compound; symmetry; theory; result
Co5Te3Pd9; Pma2, no. 28; ML-r2SCAN; mass density 10.0 g/cm³
TaYO4; I41/amd, no. 141; ML-HSE06; V/N 14.6 A^3/atom
SrBaF4; Cmc21, no. 36; ML-HSE06; predicted smallest direct band-gap energy Eg,dir 8.63 eV
V5YGe2; Immm, no. 71; ML-r2SCAN; modulus of elasticity in tension 154 GPa
Ni2AuPdLa; P4/nmm, no. 129; ML-r2SCAN; ε2^inter(0.5 eV) 60
BaSSi2O6; Cmcm, no. 63; ML-r2SCAN; electronic band gap at the r2SCAN level without SOC 4.69 eV
V3CuO9; C2/c, no. 15; ML-r2SCAN; V/N 14.5 A^3/atom
Al4CaBaO8; Imm2, no. 44; ML-HSE06; electronic polarisability 16.8 Å³ per formula unit
Mn8SiGe3O16; C2, no. 5; ML-r2SCAN+U; μ_0M_s 0.005 T
InHf6SbC; P21/c, no. 14; ML-r2SCAN; ρ0λ along the best axis 19.4 ×10⁻¹⁶ Ω m²
Mg2SiTe4; I-42m; ML-HSE06; predicted smallest direct band-gap energy Eg,dir 2.71 eV
Np3Li4Na2Te9; C2/m, no. 12; ML-r2SCAN and r2SCAN+rVV10; ε_ionic 7.5